Surrogate-model predictions

* gallium(111) [Cmce] on dihafnium sulfide (10-10) [P63/mmc]: ML-r2SCAN+rVV10 work of separation 2.19 J/m²
* Fd-3m ZrMo2(111) on P-3m1 MgI2(0001): ML-r2SCAN+rVV10 (remark: this method failed a lab check: work of separation) work of separation 0.6 J/m²
* InGaAs2(100) [P-4m2] [zincblende (110)] on calcium bromide (010) [Pnnm]: ML-r2SCAN+rVV10 work of separation 0.3 J/m²
* cadmium selenide (110) [F-43m] on cesium germanium iodide (11-20) [R3m]: ML-r2SCAN+rVV10 work of separation 0.3 J/m²
* rubidium hexachlorostannate (110) [Fm-3m] on potassium magnesium hydride (110) [Pm-3m]: ML-r2SCAN+rVV10 work of separation 0.27 J/m²
* P-3m1 SiTe2(10-10) on Pmn21 AgCd2GaS4(100): ML-r2SCAN+rVV10 (remark: this method failed a lab check: work of separation) work of separation 0.31 J/m²
* P213 CoSi(110) on Fm-3m PbS(110): ML-r2SCAN+rVV10 (remark: this method failed a lab check: work of separation) work of separation 1.36 J/m²
* molybdenum mononitride (10-11) [P63mc] on lithium(110) [Im-3m]: ML-r2SCAN+rVV10 work of separation 2.36 J/m²
* rhenium(0001)/Ti-ended titanium silicon carbide (0001) interface: ML-r2SCAN+rVV10 (remark: this method has passed no lab check, and failed one on pairs that react) work of separation 5.22 J/m²
* aluminum(100) [Fm-3m] on LaMg(110) [Pm-3m]: ML-r2SCAN+rVV10 work of separation 2.11 J/m²
* Pm-3m NbRh3(100) on P-421c Pd4Se(100): ML-r2SCAN+rVV10 work of separation 5.11 J/m²
* CsS(101) [Immm] on aluminum antimonide (110) [F-43m]: ML-r2SCAN+rVV10 work of separation 0.64 J/m²